Surrogate-model predictions

* Pd₂B(110) [Pnnm]/Ti₅Si₃(101̄1) [P6₃/mcm]: ML-r2SCAN+rVV10 work of separation (WoS) 3.8 J/m²
* Im-3m W(100) on R-3m NaHoS2(10-14): ML-r2SCAN+rVV10 (remark: this method failed a lab check: work of separation) work of separation (WoS) 1.8 J/m²
* ScAlN₂(010) [Pmc2₁] [wurtzite (10-10)]/LiCl(100) [Fm3̄m]: ML-r2SCAN+rVV10 work of separation (WoS) 0.9 J/m²
* Ni(111) [Fm3̄m]/AlP(111)A [F4̄3m]: ML-r2SCAN+rVV10 (remark: this method failed a lab check: work of separation) work of separation (WoS) 2.9 J/m²
* Ag₃AsS₄(110) [Pmn2₁]/ZnSiO₃(110) [C2/c]: ML-r2SCAN+rVV10 work of separation (WoS) 0.4 J/m²
* Pb(111)/TiAl-terminated Ti₃AlC(001) interface: ML-r2SCAN+rVV10 (remark: this method has passed no lab check, and failed one on pairs that react) interfacial cleavage energy 1.7 J/m²
* NbAs(001) [I4₁md]/Ta(110) [Im3̄m]: ML-r2SCAN+rVV10 work of separation (WoS) 5 J/m²
* Os(0001)/SrO(110) interface: ML-r2SCAN+rVV10 (remark: this method failed a lab check: a work of adhesion's change between two substrates) interfacial cleavage energy 1.3 J/m²
* TaB(111) [Cmcm]/PtGe(101) [Pnma]: ML-r2SCAN+rVV10 work of separation (WoS) 3.4 J/m²
* HfTe₃(001) [P2₁/m]/Co₂MnAl(100) [Fm3̄m]: ML-r2SCAN+rVV10 work of separation (WoS) 1.8 J/m²
* ZrAl₃(001) [I4/mmm]/Ag(111) [Fm3̄m]: ML-r2SCAN+rVV10 work of separation (WoS) 2.4 J/m²
* Fm-3m InTe(111) on R-3m NaYS2(0001): ML-r2SCAN+rVV10 (remark: this method failed a lab check: work of separation) work of separation (WoS) 0.4 J/m²
* Mo(110) [Im3̄m]/ZnSb₂O₆(100) [P4₂/mnm]: ML-r2SCAN+rVV10 (remark: this method failed a lab check: work of separation) work of separation (WoS) 4 J/m²
* Pbcn FeAl3Si2(001) on Fm-3m Ni(111): ML-r2SCAN+rVV10 work of separation (WoS) 4.1 J/m²
* Ta₃Al₂C(100) [P4₁32]/PtAl(110) [P2₁3]: ML-r2SCAN+rVV10 work of separation (WoS) 3.8 J/m²
* CuZn(110)/AlF₃(101̄0) interface: ML-r2SCAN+rVV10 (remark: this method failed a lab check: a work of adhesion's change between two substrates) interfacial cleavage energy 0.2 J/m²